Rough figures, taken from calculations and perturbed at random

compound; space group; system; theory; +1/0 level below the conduction band minimum [eV]
β-Ga2O3; C2/m; Li_i defect with Li on the Ga sublattice as its nearest neighbour; approximate HSE06; 3.62